| Compound | Symmetry | Theory | Valence-band spin-splitting coefficient α [eV Å] |
|---|---|---|---|
| monoclinic BaScBS4 | P2_1/m, #11 | ML-r2SCAN with spin–orbit coupling | 0.0000 |
| trigonal Li12La3NdP8 | P-3m1, #164 | ML-r2SCAN with spin–orbit coupling | 0.0000 |
| Nb4Al3Tl3Cr6O35 | P-1 | ML-r2SCAN with spin–orbit coupling | 0.0000 |
| C6H8AgBF4Hf4 | P-1 | ML-r2SCAN with spin–orbit coupling | 0.0000 |
| tetragonal In4Ga3Ag8BSe16 | I-4, #82 | ML-r2SCAN with spin–orbit coupling | 0.3184 |
| hexagonal LaMg3Bi3 | P6_3/m, #176 | ML-r2SCAN with spin–orbit coupling | 0.0000 |
| MgSn2O3 | Pnma | ML-r2SCAN with spin–orbit coupling | 0.0000 |
| orthorhombic Pb2ZrF8 | Pnma, #62 | ML-r2SCAN with spin–orbit coupling | 0.0000 |